formula	functional	electron barrier [eV]
Ce(001) in contact with WO$_{3}$(010)	ML-r²SCAN+rVV10 with HSE06 band edges	-0.08
NiAl(110) in contact with anatase-structured TiO$_{2}$(101)	ML-r²SCAN+rVV10 with HSE06 band edges	0.10
CuPd(110) in contact with LiCl(110)	ML-r²SCAN+rVV10 with HSE06 band edges	4.09
RuAl(110) on LaGaO3(010) (orthorhombic perovskite structure)	ML-r²SCAN+rVV10 with HSE06 band edges	2.48
Ag(111) on LiYF4(101) (scheelite structure)	ML-r²SCAN+rVV10 with HSE06 band edges	4.19
CuPd(110) in contact with BiOCl(001)	ML-r²SCAN+rVV10 with HSE06 band edges	0.02
Zr(0001) on TiO2(100) (rutile structure)	ML-r²SCAN+rVV10 with HSE06 band edges	0.31
Zn(0001) in contact with SnO$_{2}$(101)	ML-r²SCAN+rVV10 with HSE06 band edges	-0.25
Ta(110) in contact with PbWO$_{4}$(101)	ML-r²SCAN+rVV10 with HSE06 band edges	1.28
Bi(0001) on In2O3(11−20) (corundum structure)	ML-r²SCAN+rVV10 with HSE06 band edges	-0.42
Cu(001) in contact with Hf-terminated SrHfO$_{3}$(101)	ML-r²SCAN+rVV10 with HSE06 band edges	2.47
Al$_{3}$Sc(111) in contact with SrO(110)	ML-r²SCAN+rVV10 with HSE06 band edges	0.86
Pt(111) in contact with LaPO$_{4}$(001)	ML-r²SCAN+rVV10 with HSE06 band edges	4.23
Ni(001) on HfGeO4(001) (scheelite structure)	ML-r²SCAN+rVV10 with HSE06 band edges	2.07
Ru(0001) in contact with Si$_{2}$N$_{2}$O(010)	ML-r²SCAN+rVV10 with HSE06 band edges	4.25
Pt(001) in contact with Mg$_{2}$SiO$_{4}$(100)	ML-r²SCAN+rVV10 with HSE06 band edges	4.13